the Sb(01-12)/SnO monolayer contact was studied in ML-r2SCAN+rVV10 with HSE06 band edges (remark: this method failed a lab check), where its Schottky barrier to the conduction band equals 1.90 eV.
Within ML-HSE06, the Rh4Cl3F9 (101) surface [C222_1, no. 20] (from the bulk band edges) is found to have an ionization potential (IP) of 7.91 eV.
Within ML-r2SCAN+rVV10, NbNi2C2 [P-1, no. 2] is found to have a ΔE_f of -0.15 eV per atom.
Nd3IO7 [C222_1, no. 20] was studied in ML-r2SCAN+rVV10, where its effective mass of electrons equals 1.19 m0.
Within ML-r2SCAN+rVV10, the TiSi (111) surface [Cmcm, no. 63] is found to have a WF of 4.47 eV.
Within ML-r2SCAN, Mn4Ni3As4 [P2/m] is found to have a ΔE_f of -0.37 eV per atom.
Within ML-r2SCAN with HSE06's shift, amorphous Zr93Ti7 oxide (remark: a learned potential made the glass; this method failed a lab check) is found to have a predicted Tauc-plot optical bandgap of 4.66 eV.
Within ML-r2SCAN+rVV10, Sr2GaGe5 [I4mm, no. 107] is found to have a ΔE_f of -0.34 eV per atom.
the RbPbVO4 (10-2) surface [P2_1/m, no. 11] was studied in ML-r2SCAN, where its ionization potential (IP) equals 5.34 eV.
ReNi deposited on ZrO2 was studied in ML-r2SCAN (remark: a learned potential made the glass), where its rigid work of separation equals 2.25 J m-2.
Within ML-r2SCAN, CaZrTi2Co14Si14 [P4/mmm] is found to have a bare plasma frequency ω_pl of 2.69 eV.
C16H22N8NiO10 [P-1, no. 2] was studied in ML-r2SCAN+rVV10, where its B_0 equals 22.5 GPa.
NaAu5 [Ccce] was studied in ML-r2SCAN, where its predicted E_gap equals 0.00 eV.
Ru on Zn's site in Zn2SnS4 [I-4] was studied in an ML model of the study of a defect (r2SCAN, against HSE06's band edges, with one trapped carrier's self-interaction removed) (remark: further charges may be stable), where its defect formation energy (DFE) with E_F at the center of the band gap, under defect-favoring growth conditions equals 1.92 eV.
Nd3Bi2Se [P-3m1, no. 164] was studied in ML-r2SCAN+rVV10, where its bare plasma frequency ω_pl equals 3.35 eV.
PoO2 [I4_1md, no. 109] was studied in ML-HSE06, where its static dielectric constant ε_0 equals 58.5.
Within ML-HSEsol, AgNiCoO4 [P2_1, no. 4] is found to have a ΔE_f of -0.87 eV per atom.
Within ML-r2SCAN+rVV10, amorphous Ga0.77La0.23O1.5 (remark: a learned potential made the glass) is found to have a mass density of 5.47 g cm⁻³.
Within ML-r2SCAN+rVV10, the NiTe2/GaS monolayer contact is found to have an unrelaxed W_sep of 0.24 J m-2.
Within ML-HSE06, Ta3Ir3Bi2 [Cm, no. 8] is found to have a predicted E_gap of 0.00 eV.
BaTiP2 [R-3m, no. 166] was studied in ML-r2SCAN, where its predicted E_gap equals 0.00 eV.
NbMo3Rh4 [R-3m] was studied in ML-r2SCAN, where its ΔE_f equals -0.23 eV per atom.
Within ML-HSE06, AgS2O7 [P-1, no. 2] (remark: without LO-TO splitting) is found to have a highest phonon wavenumber at q = 0 (without LO–TO splitting) of 1347 cm⁻¹.
BaMg2In2Ru2 [R-3m, no. 166] was studied in ML-r2SCAN, where its B_0 equals 57 GPa.